compound	space group	method	Abbe number
Ag3 Ca2 O6 Ta1	No. 2	ML-r2SCAN shifted to the HSE06 gap	18.5
F8 K3 Re1	No. 139	ML-r2SCAN shifted to the HSE06 gap	64
Ho6 O12 W1	No. 148	ML-r2SCAN shifted to the HSE06 gap	33.0
Ce1 Cs2 La2 O6	No. 12	ML-r2SCAN shifted to the HSE06 gap	32.5
Ag1 Ba1 F6 Mn1 Na1	No. 4	ML-r2SCAN shifted to the HSE06 gap	56.0
HgAlBO4	I-4	ML-r2SCAN shifted to the HSE06 gap	31.9
Li2Gd2Zn2O7	P-6	ML-r2SCAN shifted to the HSE06 gap	16.3
C$_{14}$H$_{11}$I$_{2}$F$_{3}$O$_{2}$	No. 2	ML-r2SCAN+rVV10 shifted to the HSE06 gap	21.6
ZnHVO3	R-3	ML-r2SCAN shifted to the HSE06 gap	23.5
C6H13Cl2BrO5	P21	ML-r2SCAN+rVV10 shifted to the HSE06 gap	55.7
Al1 Lu1 Mo1 O6	No. 33	ML-r2SCAN+U shifted to the HSE06 gap	21.3
Fe1 Hf1 Mg1 S10 V2 Y2	No. 14	ML-r2SCAN shifted to the HSE06 gap	7.7
K1 O13 Sc5 V2	No. 12	ML-r2SCAN shifted to the HSE06 gap	22.4
As1 Cl6 Cs1 Mn1	No. 2	ML-r2SCAN+U+rVV10 shifted to the HSE06 gap	20.5
Ba2 N1 Np1 O3	No. 71	ML-r2SCAN shifted to the HSE06 gap	18.8
Br6 Er1 Mg1 Rb1	No. 149	ML-r2SCAN+rVV10 shifted to the HSE06 gap	33.0